These calculated values have been blurred a little, so none is exact.

For the energy barrier for three-dimensional migration of nitrogen hopping between interstitial positions in 3C-SiC (neutral, unpaired electrons: 1), approximate HSE06 yields about 1.73 eV.
Property: VBO (YOF − SmSF); system: R-3m YOF(0001) on P4/nmm SmSF(001) (remark: 4f levels left out); approximate r2SCAN+rVV10 with HSE06 band edges value: -1.9 eV.
Based on approximate r2SCAN, the solute partitioning energy from silicon into GaP for F (interstitial) at the boundary between the GaP layer and the underlying Si(001) (1.69×10¹⁴ per cm²) is estimated at 0.04 eV.
The approximate HSE06 + SOC number for the segregation energy with respect to a bulk site of the phosphorus dopant replacing germanium at site 2 of atomic plane 1 (coordinated by 2 Ge and 2 Si) at the interface between Si₀.₅Ge₀.₅ and amorphous Ti₀.₅₀(Si,Ge)0.50, sample 7 is about -0.81 eV.
The approximate HSE06 + SOC prediction for the VBO (InAs₀.₂₅P₀.₇₅ − InAs₀.₆₈₇₅P₀.₃₁₂₅) of the interface of InP₀.₇₅As₀.₂₅ with InP₀.₃₁₂₅As₀.₆₈₇₅ grown on InP(001) is -0.3 eV.
In the case of Be in place of Ge or Si at the interface of Ge on Si(110) (1.59×10¹⁴ per cm²), the total energy with the impurity replacing Ge in the first atomic layer of Ge minus that with it at the main interface site from approximate r2SCAN is about 0.24 eV.
Approximate r2SCAN+rVV10 with HSE06 band edges Schottky barrier to the valence band for the phosphorene monolayer/TiN(100) interface (remark: this method failed a lab check: a barrier's change between two contacts, against spectra): 1.1 eV.
The approximate r2SCAN data give the segregation energy E_seg from the GaN interior for the Be-for-Al or Be-for-Ga substitution at the heterointerface of AlN on (0001)-oriented GaN (2.85×10¹⁴ per cm²) as 0.0 eV.
